# Learned estimates of DFT results for materials that may not exist

Q: What does ML-DFT-PBEsol give for a SrHf4TiGe4(100) slab [P4/m, #83]?
A: The work function φ is 3.29 eV.

Task: estimate the ML-r²SCAN+rVV10 result for the Y2Si2O7 (110)–CuZn (110) interface (remark: this method failed a lab check).
Answer: work of separation W_sep 0.80 J/m^2

Task: estimate the ML-DFT (r2SCAN) result for SrGaAs2AuSe6 [Fdd2, #43] (remark: without LO-TO splitting).
Answer: maximum zone-center phonon frequency (no LO-TO splitting) 291 cm-1

Q: What does ML-hybrid DFT (HSE06) give for a RbPrCdS3(11-20) slab [P6_3mc, #186] (from the bulk band edges) (remark: 4f levels left out)?
A: The VBM depth below vacuum is 5.74 eV.

Task: estimate the ML-DFT (r2SCAN) result for Zr4ScC2S [P-6m2, #187].
Answer: E_form -1.06 eV/atom

Task: estimate the ML-hybrid DFT (HSE06) result for MgZrTe3 [C2/m, #12].
Answer: estimated energy band gap 0.54 eV

Q: What does ML-r²SCAN+U give for La2As4O9 [P-1, #2]?
A: The mh* is 4.3 m₀.

Q: What does ML-DFT (r2SCAN) give for Ba2ScGaO5 [P6_3/mmc, #194]?
A: The mh* is 2.03 m₀.